crystal, symmetry, theory, bulk modulus B [GPa]
B2SeF6, P21, ML-r2SCAN+rVV10, 10.5
Cu2Ta3NbO11, P21/c, ML-r2SCAN+U, 190
LaScO3, Pnma, ML-r2SCAN meta-GGA, 168
FePSe3, C2/m, ML-r2SCAN+rVV10, 30.5
Mg2TaSn, P4/mmm, ML-r2SCAN meta-GGA, 87
CaCoMnZr4B7N7SeTe7Cl6, P-3, ML-r2SCAN+rVV10, 43.1
Pd5Bi8, P-3m1, ML-r2SCAN+rVV10, 75
Rb2Pb2Se3, C2/c, ML-r2SCAN+rVV10, 20.2